Learned estimates of DFT results for real and hypothetical materials

crystal	symmetry	case	method	migration energy barrier [eV]
MgAl2O(BO3)2	R-3c	Mg_{i} migration, ion charge: 2, path: the easiest	ML-HSE06 on a learned potential's paths	1.19
SnGeZr2	Pmna	vacancy-mediated Sn self-diffusion, ion charge: 2, path: the easiest	ML-r2SCAN+rVV10 on a learned potential's paths	0.76
Zr4Al5C7	P6_3/mmc	vacancy-mediated Al self-diffusion, path: the easiest	ML-r2SCAN on a learned potential's paths	1.47
SrLi6Ta2Bi2O14	C2221	Sr migration by the vacancy mechanism, charge: 2, path: the easiest	ML-HSE06 on a learned potential's paths	2.27
NiRuRh6	P4/mmm	Ru_{i} migration, path: the easiest	ML-r2SCAN on a learned potential's paths	0.73
SbSiAs4Te3	P-3	Si migration by the interstitial mechanism, charge: 2, path: the easiest	ML-r2SCAN on a learned potential's paths	0.68
Ti3Ni4As4	P-43m	Ni migration by the vacancy mechanism, charge: 2, path: the easiest	ML-r2SCAN on a learned potential's paths	1.68
perovskite gadolinium scandium oxide	-	vacancy-mediated Gd self-diffusion, ion charge: 3, path: the easiest	ML-r2SCAN on a learned potential's paths	3.67
Ba2CoSi2O7	P-421m	Ba migration by the vacancy mechanism, charge: 2, path: the easiest	ML-r2SCAN+U on a learned potential's paths	1.20
Sr3ScAs3	Pnma	Sr_{i} migration, ion charge: 3, path: the easiest	ML-r2SCAN+rVV10 on a learned potential's paths	0.57
La3Si2O8Cl	C2/c	Cl_{i} migration, ion charge: -1, path: the easiest	ML-HSE06 on a learned potential's paths	0.15
scandium orthoaluminate	Pnma	vacancy-mediated O self-diffusion, ion charge: -2, path: the easiest	ML-r2SCAN on a learned potential's paths	0.84